Estimated by a model fitted to DFT

Compound, Symmetry, Case, Theory, Remark, Result
diamond, -, complex of the B-on-C substitution and Re at a site normally held by C at nearest-neighbour separation, surrogate HSE06, -, binding energy (positive if they attract) (B_C(-1) + Re_C(+2) → B_C–Re_C(+1)) 2.75 eV
alpha-Al2O3, R-3c, N_i defect as a nearest neighbour of In at a site normally held by Al, ML-estimated HSE06, shallow levels aren't counted, depth of the -1/-3 level below the CBM 0.15 eV
monoclinic HfO2, P21/c, complex of substitutional Mo on the Hf site and Sn substituting for Hf at nearest-neighbour separation, surrogate HSE06, -, binding energy with the Fermi level at the conduction band's bottom -0.56 eV
β-Si3N4, -, complex of substitutional silver on the silicon sublattice and carbon substituting for nitrogen, surrogate HSE06, shallow levels aren't counted, transition level above valence band (-3/-4) 4.41 eV
wurtzite AlN, -, nearest-neighbour configuration of substitutional Li on the Al site and Na on the Al sublattice, surrogate HSE06, shallow levels aren't counted, ε(-1/-2) above the valence band maximum 1.93 eV
hexagonal La2O3, P-3m1, F substituting for O paired with interstitial Li, ML-estimated HSE06, shallow levels aren't counted, transition level above valence band (0/-2) 5.12 eV
β-Ga2O3, -, nearest-neighbor pair of W at a Ga site and Ta on the Ga site, surrogate HSE06, -, binding energy of the complex formed via Ta_Ga(+2) + W_Ga(+2) → Ta_Ga–W_Ga(+4) -1.3 eV
4H-SiC, -, As on the C sublattice and one Ti atom in place of a host Si atom side by side, ML-predicted HSE06, -, fixed-charge binding energy for As_C(+1) + Ti_Si(0) → As_C–Ti_Si(+1) 0.46 eV
anatase TiO2, -, Al on the Ti site paired with substitutional W on the Ti sublattice, surrogate HSE06, shallow levels aren't counted, E_C − ε(+1/0) 0.33 eV
WS2, P63/mmc, "F_int in charge state +1, bulk 2H", ML-predicted r2SCAN, -, migration barrier 1.23 eV
rutile GeO2, -, Fe at an interstitial site directly beside the Na_Ge substitutional defect, ML-estimated HSE06, -, Fermi-level-dependent binding energy at mid-gap 3.38 eV
rhombohedral LaAlO3, -, Nb atom occupying an Al site beside a Hf_La substitution, ML-HSE06, shallow levels aren't counted, +3/+2 ionization level above the VBM 3.67 eV
ZnS, F-43m, "As on S moving with a neighbouring V_S [0], zinc-blende", estimated r2SCAN, -, migration energy 2.21 eV
cubic BN, -, Se interstitial in the 0 charge state, ML-estimated r2SCAN, -, migration barrier 2.42 eV
wurtzite GaN, -, Na_Ga-Be_i pair, ML-predicted HSE06, shallow levels aren't counted, ε(+1/0) − E_V 0.41 eV
HfZrO4, -, "0 state of Mg on interstitial sites, ordered ferroelectric", estimated r2SCAN, -, migration barrier 1.33 eV
fluorite CeO2, -, substitutional P on the Ce sublattice paired with Y at a Ce site, surrogate HSE06, -, complex binding energy for total charge +2 0.75 eV
zinc-blende GaSb, F-43m, vacancy on the Ga site beside O on the Sb site, estimated HSE06, shallow levels aren't counted, (0/-1) level measured from the valence band maximum 0.1 eV
SrTiO3, I4/mcm, "Te_O + V_O complex in the +2 charge state, tetragonal", estimated r2SCAN, -, rate-limiting migration barrier 1.61 eV
ZrO2, P42/nmc, "Ru migration by the interstitial mechanism, tetragonal, charge +1", estimated HSE06, -, migration barrier 2.23 eV
"zircon, ZrSiO4", -, nearest-neighbor pair of Nb at a Zr site and Hf replacing a Si atom, ML-HSE06, -, binding energy of the complex formed via Hf_Si(0) + Nb_Zr(0) → Hf_Si–Nb_Zr(0) 0.22 eV
zinc-blende Si0.5Ge0.5, -, "substitutional P on the Ge site paired with substitutional vanadium on the Ge site, alloy with ordered site occupancy", surrogate DFT-HSE06, shallow levels aren't counted, transition level ε(+2/0) measured from the VBM 0.2 eV
ZnTe, F-43m, "vanadium migration by the interstitial mechanism, zinc-blende, charge 0", estimated HSE, -, migration barrier 0.72 eV
2H-WSe2, -, Ga on W's site next to Ti on W's site, estimated HSE06, shallow levels aren't counted, (-1/-2) level measured from the valence band maximum 0.7 eV
bixbyite In2O3, -, vacancy on the O sublattice as a nearest neighbour of Ba at a site normally held by In, estimated HSE06, -, complex binding energy for total charge +2 0.9 eV
Si2N2O, Cmc21, "interstitial W diffusion, orthorhombic, charge +1", estimated HSE06, -, rate-limiting migration barrier 0.79 eV
α-quartz SiO2, -, "extra, interstitial Na atom beside Mg at a Si site", ML-predicted HSE06, -, binding energy of the complex formed via Mg_Si(+1) + Na_i(+1) → Mg_Si–Na_i(+2) 0.1 eV
diamond-cubic Ge, Fd-3m, single In atom replacing Ge and one Na atom in an interstitial position on neighbouring sites, ML-HSE06, -, binding energy (positive if they attract) (between neutral defects) 1.17 eV
zinc-blende InP, F-43m, substitutional P on the In sublattice next to Sc in place of one In atom, estimated HSE06, -, neutral-state association energy 0.15 eV
cubic CaF2, -, nearest-neighbor pair of a N atom occupying a F site and Hf on the Ca site, estimated HSE06, shallow levels aren't counted, -1/-2 charge-state transition energy above the VBM 9.04 eV
HfSiO4, I41/amd, nearest-neighbor pair of sulfur at an oxygen site and boron replacing a silicon atom, ML-HSE06, -, binding energy (positive if they attract) (Fermi level at mid-gap) 0.84 eV
MgO, -, complex formed by antisite Mg on the O sublattice and vanadium at an interstitial site, ML-estimated HSE, shallow levels aren't counted, transition level above valence band (-1/-2) 6.44 eV